Estimates, from a fitted model

ML-estimated atomic volume Ω [Å³ per atom]:
BaGa2N2 | 16.36
V2EuH3O8 | 11.43
Os2ZnSr3O9 | 12.66
Na0.9K0.1Ca3V2O7F3 | 13.69
Rb3Mg2TaO6 | 16.02
La0.51Ba0.49TiO3 | 12.71
NiH7C2PO8 | 8.71
GeLiRh2 | 12.64
Ba11P6O26 | 15.93
PrZnB5O10 | 9.27
KSi3HO7 | 12.69
Hf2SiS | 17.46
Sr4PdO6 (R-3c) | 14.64
Bi2Sn2O7 | 13.36
ZnSrSeF | 19.78
Pb2BiAuS3Se2 | 25.2